Machine-learning estimates for real and hypothetical materials (not simulated directly).

crystal  functional  free energy of segregation to grain boundaries [eV]
Ta(O) alloy at 700 K  ML-r2SCAN  -1.35